Surrogate-model predictions

| formula | method | remark | result |
|---|---|---|---|
| film of Cu2HgSiS4(010) [Pmn21] on BiVO4(110) [C2/c] | estimated r2SCAN+rVV10 | - | ideal work of separation (W_sep) 0.4 J/m^2 |
| P-3m1 Co2AlSi2(01-11) on I4/m Hf5Te4(110) | estimated r2SCAN+rVV10 | - | ideal work of separation (W_sep) 1.45 J/m^2 |
| film of CoAl(110) [Pm-3m] on V3B4(001) [Immm] | estimated r2SCAN+rVV10 | - | ideal work of separation (W_sep) 4.3 J/m^2 |
| film of InP(111)B [F-43m] on Cs2Se3(110) [Cmc21] | estimated r2SCAN+rVV10 | - | ideal work of separation (W_sep) 0.86 J/m^2 |
| film of CdP2(100) [Pna21] on SiGe(110) [F-43m] | estimated r2SCAN+rVV10 | - | ideal work of separation (W_sep) 1.33 J/m^2 |
| film of Ir(100) [Fm-3m] on Ta3Al2C(100) [P4132] | estimated r2SCAN+rVV10 | - | ideal work of separation (W_sep) 5.8 J/m^2 |
| R-3 CaPdF6(01-12) on Pnnm OsP2(001) | estimated r2SCAN+rVV10 | - | ideal work of separation (W_sep) 3.01 J/m^2 |
| film of Cu6Sn5(100) [C2/c] on Ti3B4(001) [Immm] | estimated r2SCAN+rVV10 | - | ideal work of separation (W_sep) 2.7 J/m^2 |
| P4/mmm SrNb4O6(001) on Pm-3m YPd3(111) | estimated r2SCAN+rVV10 | - | ideal work of separation (W_sep) 1.53 J/m^2 |
| film of BaF2(110) [Fm-3m] on BeO(11-20) [P63mc] | estimated r2SCAN+rVV10 | - | ideal work of separation (W_sep) 0.63 J/m^2 |
| film of CaSnO3(001) [Pnma] on Li2S(110) [Fm-3m] | estimated r2SCAN+rVV10 | - | ideal work of separation (W_sep) 1.35 J/m^2 |
| C2/m TaAs2(20-1) on Pm-3n V3Sb(100) | estimated r2SCAN+rVV10 | - | ideal work of separation (W_sep) 3.1 J/m^2 |
| film of Mo3Si(111) [Pm-3n] on KNdS2(0001) [R-3m] | estimated r2SCAN+rVV10 | this method failed a lab check: work of separation | ideal work of separation (W_sep) 0.61 J/m^2 |
| film of Mo2GaC(10-10) [P63/mmc] on IrO2(100) [P42/mnm] | estimated r2SCAN+rVV10 | - | ideal work of separation (W_sep) 2.91 J/m^2 |
| CoAl(110)/LaAlO3(10−10) stack | estimated r2SCAN+rVV10 | this method failed a lab check: a work of adhesion's change between two substrates | separation work 1.11 J/m^2 |
| film of Pd7Se2(001) [P21/c] on Bi2Al4O9(010) [Pbam] | estimated r2SCAN+rVV10 | this method failed a lab check: work of separation | ideal work of separation (W_sep) 0.62 J/m^2 |
| film of Nb3Si2(110) [P4/mbm] on V3Sb(110) [Pm-3n] | estimated r2SCAN+rVV10 | - | ideal work of separation (W_sep) 5.66 J/m^2 |
| film of ScVO4(100) [I41/amd] on AgScSe2(10-10) [P-3m1] | estimated r2SCAN+rVV10 | - | ideal work of separation (W_sep) 0.45 J/m^2 |
| In(101)/ε-TaN-structured TaN(10−11) stack | estimated r2SCAN+rVV10 | this method has passed no lab check, and failed one on pairs that react | separation work 1.68 J/m^2 |
| film of Fe2B(001) [I4/mcm] on TaP(001) [I41md] | estimated r2SCAN+rVV10 | - | ideal work of separation (W_sep) 4.75 J/m^2 |
| P6/mmm ZrB2(11-20) on Pm-3m ScAl3(100) | estimated r2SCAN+rVV10 | - | ideal work of separation (W_sep) 3.21 J/m^2 |
| film of Er(0001) [P63/mmc] on SrO(100) [Fm-3m] | estimated r2SCAN+rVV10 | this method failed a lab check: work of separation | ideal work of separation (W_sep) 1.21 J/m^2 |
| R-3m Sb2Te3(0001) on P-62m CaAgAs(0001) | estimated r2SCAN+rVV10 | - | ideal work of separation (W_sep) 0.58 J/m^2 |
| film of Cu2MgSiSe4(110) [Pmn21] on ScAlCO(01-12) [R-3m] | estimated r2SCAN+rVV10 | - | ideal work of separation (W_sep) 0.94 J/m^2 |